Rough figures, taken from calculations and perturbed at random.

With the approximate r2SCAN functional, the minimum computed energy of the pair at 3.86 Å relative to the pair at its shortest separation (total charge +2) for F on O's site next to Ti on Al's site in alpha-Al2O3 (R-3c) works out to -0.13 eV.
Note that the approximate PBE0 association energy for (C_O–Zr_In)^••••••• formed from C_O^•••••• + Zr_In^• (isolated defects minus complex) for C on O's site next to Zr on In's site in bixbyite In2O3 (Ia-3) (remark: C_O–Zr_In(+7) may not be converged; C_O(+6) may not be converged) is about -2.16 eV.
For reference, the approximate HSE06 (+/0) defect level above the top of the valence band for the Mg-Hf pair (Mg_Al–Hf_Al) in rhombohedral perovskite lanthanum aluminum oxide is 0.47 eV.
We report the approximate HSE06 (0/2-) defect level below the bottom of the conduction band for the Y-Y pair (Y_Ge–Y_Ge) in quartz-type germanium oxide (remark: Y_Ge–Y_Ge(-2) has rearranged away from the named sites) as 2.78 eV.
Based on approximate HSE06, the E_seg (relative to bulk Si0.75Ge0.25) for an interstitial O atom at the Si0.75Ge0.25-on-Si(110) interface (2D concentration of 1.19×10¹⁴ atoms per cm²) (remark: the alloy is an ordered stand-in) is estimated at 0.03 eV.
If you need the hole barrier from ZnTe into Hg0.5625Mg0.4375Se for the ZnTe/Mg0.4375Hg0.5625Se interface on a (001) GaSb substrate, approximate HSE06 with spin–orbit coupling gives 0.63 eV.
Our approximate r2SCAN estimate of the ΔEm for migration in the (0 0 1) plane for Cl migration by the interstitial mechanism in TiO2 (I41/amd, anatase, charge -1) is about 0.23 eV.
With exchange and correlation described by approximate HSE06 with spin–orbit coupling, the hole barrier from AlP0.625Sb0.375 into Zn0.9375Mg0.0625Se for the AlSb0.375P0.625/Mg0.0625Zn0.9375Se interface on a (110) Ge substrate is 1.0 eV.
Result for the Si-C pair (Si_B–C_N) in h-boron nitride (remark: C_N–Si_B(-2) may not be converged), approximate PBE0 level, association energy for (C_N–Si_B)′′ formed from C_N′ + Si_B′ (isolated defects minus complex): -0.2 eV.
What does approximate r2SCAN give for the activation energy of diffusion of vacancy-mediated Ga diffusion on the Au sublattice in gold? 0.62 eV.
The approximate r2SCAN data give the free energy of solute segregation to grain boundaries for Pb in the Co matrix (T = 500 K) as about -1.08 eV.
The predicted (2+/0) defect level above the top of the valence band for the O-O pair (O_i–O_i) in 4H-carborundum (P63mc) (remark: O_i–O_i(+2) can rearrange into a lower defect), using approximate r2SCAN, is about -0.17 eV.
Density functional theory with approximate HSE06 with spin–orbit coupling puts the hole barrier from In0.25Ga0.75P into GaAs0.375P0.625 for the Ga0.75In0.25P/GaP0.625As0.375 interface on a (001) GaAs substrate at -0.26 eV.
According to approximate HSE06, the 3D migration barrier for As_i diffusion in bixbyite indium sesquioxide (triply positive) equals 1.93 eV.
Approximate HSE06 metastable (0/-) defect level below the bottom of the conduction band for a substitutional Ca impurity at the Hf site in monoclinic hafnium dioxide (P21/c) (remark: the host may rearrange around Ca_Hf(0)): 3.5 eV.
The site energy inside Si0.5Ge0.5 with respect to that inside Si obtained with approximate r2SCAN for the Si0.5Ge0.5/Si(111) heterostructure with an interfacial Ge or Si atom replaced by Te (2D concentration of 1.95×10¹⁴ atoms per cm²) (remark: the alloy is an ordered stand-in) is 0.1 eV.
In this work, the association energy for neutral pair from neutral constituents (isolated defects minus complex) for the H-Pd pair (H_i–Pd_Si) in elemental silicon at the approximate HSE06 level is about 2.15 eV.
In approximate r2SCAN, the upper-bound estimate of the three-dimensional migration energy barrier associated with Mn_i diffusion in polar orthorhombic hafnium dioxide (triply positive, unpaired electrons: 4) (remark: r2SCAN's barrier changed by +0.44 eV from the smaller supercell to the larger, so it may not be converged in the cell's size) is 2.66 eV.
